Task: estimate the ML-r²SCAN+rVV10 with HSE06 band edges result for Ca on the Mn site (CaMn) in CaMn5Cl12 (space group C2/m, No. 12) (remark: further charges may be stable).
Answer: acceptor ionization energy (0/-) 4.83 eV

Q: What does ML-r²SCAN+U give for a SrCo2(PO4)2(01-12) slab (space group R-3, No. 148) (from the bulk band edges)?
A: The ionization potential is 6.50 eV.

Task: estimate the ML-r²SCAN with HSE06 band edges result for interstitial As (As_i) in Al8As7P (space group F-43m, No. 216) (remark: further charges may be stable).
Answer: acceptor ionization energy (0/-) 1.26 eV

Task: estimate the ML model of a learned potential result for amorphous Si0.58Al0.3Sr0.12O1.346N0.256.
Answer: dens. 2.84 g/cm^3

Task: estimate the ML-r2SCAN result for In2GeTe (space group P-4m2, No. 115).
Answer: high-frequency dielectric constant 15.0

Task: estimate the ML-r²SCAN+rVV10 with HSE06 band edges result for Pnnm RuSb2(110) on P2/c InNbO4(010).
Answer: valence band offset ΔEv (positive if lower in the substrate) 2.87 eV

Task: estimate the ML-HSE06 + SOC result for the AlAs/AlSb0.5625As0.4375 interface, (001) orientation, at the in-plane lattice constant of In0.25Ga0.75As (remark: this method failed a lab check).
Answer: valence band offset ΔEv (positive if lower in the second layer) -0.73 eV

Q: What does ML-r2SCAN give for SrSn2O3 (space group Pcca, No. 54)?
A: The high-frequency dielectric constant ε∞ (r2SCAN) is 4.46.

Task: estimate the ML-r2SCAN result for a CsTlTe(100) slab (space group P2_1/m, No. 11) (from the bulk band edges).
Answer: ionization potential 3.54 eV

Q: What does ML-r²SCAN+rVV10 give for molybdenum disilicide-type WSi2(001) covered by Tl(0001) (remark: this method failed a lab check)?
A: The reversible work per unit area to separate the interface into two free surfaces is 1.42 J/m2.

Q: What does ML-r²SCAN with HSE06 band edges give for a substitutional O impurity at the N site (ON) in chalcopyrite GaAlN2 (remark: further charges may be stable)?
A: The (+/0) charge transition level above the VBM is 4.15 eV.

Q: What does ML-r²SCAN+rVV10 give for RbMoS2 (space group P2_1/m, No. 11)?
A: The bulk modulus B is 65 GPa.